Machine-learning estimates, not calculations

## I-43m Pd16S7(110) on P-4m2 CdZnTe2(100) [zincblende (110)]
estimated r²SCAN+rVV10 results
remark: this method failed a lab check: work of separation
work of separation W_sep: 1.47 J/m^2

## ZrRu(100) grown on TaIr₃(100)
estimated r²SCAN+rVV10 results
work of separation W_sep: 5.33 J/m^2

## P63/mcm Ta5N6(0001) on R-3 MgTiO3(0001)
estimated r²SCAN+rVV10 results
remark: this method failed a lab check: work of separation
work of separation W_sep: 4.18 J/m^2

## Ba(110)/Ga₂O₃(010) (β-gallia type) stack
estimated r²SCAN+rVV10 results
remark: this method failed a lab check: a work of adhesion's change between two substrates
work of separation W_sep: 2.81 J/m^2

## V₈N(100) grown on orthorhombic SrZrO₃(010)
estimated r²SCAN+rVV10 results
remark: this method failed a lab check: work of separation
work of separation W_sep: 2.37 J/m^2

## ZrSi₂(001) grown on CaZnF₄(001)
estimated r²SCAN+rVV10 results
remark: this method failed a lab check: work of separation
work of separation W_sep: 0.95 J/m^2

## ScSi(010) grown on LaSF(001)
estimated r²SCAN+rVV10 results
remark: this method failed a lab check: work of separation
work of separation W_sep: 1.04 J/m^2

## WC(10-10) grown on TiGe₂(111)
estimated r²SCAN+rVV10 results
work of separation W_sep: 2.58 J/m^2

## InVO₄(011) grown on BaWO₄(001)
estimated r²SCAN+rVV10 results
work of separation W_sep: 1.03 J/m^2

## TiN(100) grown on LaRu₂(100)
estimated r²SCAN+rVV10 results
work of separation W_sep: 2.25 J/m^2

## R-3m LiPb(11-20) on Pnma MoGe2(101)
estimated r²SCAN+rVV10 results
work of separation W_sep: 1.62 J/m^2

## P4/mmm PdHg(111) on Pbcn FeAl3Si2(001)
estimated r²SCAN+rVV10 results
work of separation W_sep: 3.47 J/m^2

## P-6m2 ZrTe(10-11) on I222 Ag2BaSnS4(100)
estimated r²SCAN+rVV10 results
remark: this method failed a lab check: work of separation
work of separation W_sep: 1.63 J/m^2

## AgScO₂(01-12) grown on KZnF₃(100)
estimated r²SCAN+rVV10 results
work of separation W_sep: 0.98 J/m^2

## TeO₂(100) grown on Ag₂BaSnSe₄(001)
estimated r²SCAN+rVV10 results
work of separation W_sep: 0.33 J/m^2

## Pm-3m Cu3Au(100) on P6/mmm LaZn5(10-10)
estimated r²SCAN+rVV10 results
work of separation W_sep: 3.03 J/m^2

## TmTl(100) grown on ScB₂(0001)
estimated r²SCAN+rVV10 results
work of separation W_sep: 4.11 J/m^2

## Pm-3m TbHg(100) on Cmc21 BaZnF4(110)
estimated r²SCAN+rVV10 results
remark: this method failed a lab check: work of separation
work of separation W_sep: 1.9 J/m^2

## P63/mmc Ho(10-11) on C2/m NbAs2(20-1)
estimated r²SCAN+rVV10 results
work of separation W_sep: 3.29 J/m^2

## CsS(010) grown on Na₂S(111)
estimated r²SCAN+rVV10 results
work of separation W_sep: 0.2 J/m^2

## tetragonal MoO₂(100) grown on Pd₃Sn(111)
estimated r²SCAN+rVV10 results
work of separation W_sep: 1.1 J/m^2

## Cmc21 Sr2Nb2O7(010) on F-43m GaAs(100)
estimated r²SCAN+rVV10 results
work of separation W_sep: 0.73 J/m^2

## Sr(0001) grown on TlInTe₂(100)
estimated r²SCAN+rVV10 results
remark: this method failed a lab check: work of separation
work of separation W_sep: 1.27 J/m^2

## K(110)/TiO₂(001) (anatase type) stack
estimated r²SCAN+rVV10 results
remark: this method failed a lab check: a work of adhesion's change between two substrates
work of separation W_sep: 1.23 J/m^2

## Fd-3m LaPt2(110) on I-42d CuAlSe2(110)
estimated r²SCAN+rVV10 results
remark: this method failed a lab check: work of separation
work of separation W_sep: 1.81 J/m^2

## AuZn(111) grown on LaCuO₃(01-12)
estimated r²SCAN+rVV10 results
work of separation W_sep: 3.52 J/m^2

## Ca₄P₂O(001) grown on KCuO₂(010)
estimated r²SCAN+rVV10 results
work of separation W_sep: 0.93 J/m^2

## Cd(10-11) grown on Ca(100)
estimated r²SCAN+rVV10 results
work of separation W_sep: 1.62 J/m^2

## Ag₃PO₄(100) grown on Si(100)
estimated r²SCAN+rVV10 results
work of separation W_sep: 2.6 J/m^2

## GaAs(110) grown on ScF₃(110)
estimated r²SCAN+rVV10 results
work of separation W_sep: 0.85 J/m^2

## P63/mmc AlTi4N3(0001) on Pm-3m FeNi3(110)
estimated r²SCAN+rVV10 results
work of separation W_sep: 5.17 J/m^2

## Se(10-10) grown on CuGaS₂(101)
estimated r²SCAN+rVV10 results
work of separation W_sep: 0.45 J/m^2